# A fitted model's guesses for possibly hypothetical materials (not simulated directly)

ML-r²SCAN+U run on monoclinic CaAl3O(PO4)3 (space group #11) (remark: without LO-TO splitting) finished: top zone-centre optical mode = 1267 cm^-1
ML-r²SCAN+rVV10 run on Ir(001)/B-type pentoxide-structured Ta2O5(111) (remark: this method failed a lab check) finished: reversible work per unit area to separate the interface into two free surfaces = 1.4 J m-2
ML-r²SCAN+rVV10 with HSE06 band edges run on cubic Ca3AsCl3 (space group #221), O replacing Cl (O_Cl), at the defect's most favorable μ limit (remark: further charges may be stable) finished: E_form (EF at midgap) = 1.4 eV
ML-r2SCAN run on hexagonal LiY3GeS7 (space group #173) finished: bulk modulus K = 64 GPa